Compound	Space group	Theory	Estimated electronic band gap [eV]
LiMgNiGa	Cmmm	ML-hybrid DFT (HSE06)	0.00
LiZn2(SeO3)2(OH)·H2O	P-1	ML-hybrid DFT (HSE06)	5.76
TiTeSe	P2/m	ML-hybrid DFT (HSE06)	0.00
K3SiTe3	C2/c	ML-DD-r2SCANH with spin-orbit coupling	3.20
CaPb3Br8	R-3m	ML-hybrid DFT (HSE06)	3.59
Na2SnSi3O9	R3	an ML model of an optimally tuned hybrid with spin-orbit coupling	7.81
K3In3VCl8	I4/mmm	ML-hybrid DFT (HSE06)	2.58
Ba5SrSe2O12	Fdd2	ML-hybrid DFT (HSE06)	4.52